Estimates only: a machine-learned model predicted what each named method would give, and no value below is a calculation or measurement. Some random noise has been added.

Applied to the dopant-decorated vacancy Si3V in germanium with O at an interstitial site attached, surrogate HSE06 gives the capture energy (drop in energy on adding one neutral interstitial to the neutral cluster) as about 3.02 eV.
For the pair binding energy (neutral charge states, negative if unbound) of Na on the Si sublattice and substitutional Cr on the Ge site on neighbouring sites in SiGe (F-43m), surrogate HSE06 yields about 1.9 eV.
What does surrogate HSE06 give for the pair dissociation energy (energy needed to split the neutral pair into isolated neutral defects) of SiGe, ordered as zinc blende (the real alloy is random) containing a vacancy on the Ge sublattice and a single Sc atom replacing Ge as nearest neighbours? 2.9 eV.
In the case of the K/Si(001) heterointerface hosting Mn at an interstitial site (remark: an idealized interface), the minimum segregation energy (interface minus semiconductor interior, at the most favourable site) from surrogate r2SCAN is -1.12 eV.
Q: What is the surrogate HSE06 defect-pair binding energy (all species neutral, positive for attraction) for interstitial Mn and Sn substituting for Si side by side in SiGe, ordered as zinc blende (the real alloy is random)? A: 0.5 eV.
The value we adopt for the surrogate HSE06 defect-pair binding energy of Ge containing an interstitial O atom and substitutional O on the Ge site as nearest neighbours (remark: all defects neutral) is 1.7 eV.
Next is one Cl atom in an interstitial position at the interface between Hf3Si2 and Si(111) (remark: an idealized interface), where surrogate r2SCAN puts the best-site segregation energy at -2.04 eV.
Note that the surrogate r2SCAN film-substrate work of separation (including relaxation, with the impurity remaining on the surface where it is more stable) for Pt(111) on CeO2(111) (fluorite structure) with 12.3 atoms/nm² of F trapped beneath the film (remark: not checked against measurements) is about 1.35 J/m².
For reference, the surrogate r2SCAN segregation energy (energy change on moving the dopant from inside the semiconductor to its most stable interface site) for Ga occupying one Si site at the interface of ZrAg on Si(001) (remark: an idealized interface) is -0.9 eV.
What does surrogate HSE06 give for the pair binding strength (energy by which the neutral pair lies below its separate neutral constituents) of an extra Ru atom between lattice sites in the first coordination shell of Nb occupying one Ge site in Ge (Fd-3m)? 2.1 eV.
Note on Os(0001) bonded to rutile-type TiO2(100) with 3.0e14 O atoms per square centimetre in between (remark: this method failed a lab check: a work of adhesion's change between two substrates): relaxed separation work with surrogate r2SCAN+rVV10 is 0.99 J/m².
For reference, the surrogate HSE06 interstitial trapping energy for one Cl atom in an interstitial position attached to a vacancy with two Mg on neighbouring lattice sites in Ge (Fd-3m) (remark: all defects neutral) is 3.26 eV.
